Estimates, from a fitted model

compound | ML-estimated thermal conductivity λ [W m⁻¹ K⁻¹]
BaHfTe3: 0.55
HfCoNi (space group Fd-3m): 10.8
Bi0.99Nd0.01VO4: 1.96
BaAl2Se4 (space group R-3m): 1.36
Cr2InSb5: 4.39
CeNi4Sb12: 7.2
CaSr2As2: 1.89
Na6ZnS4: 2.39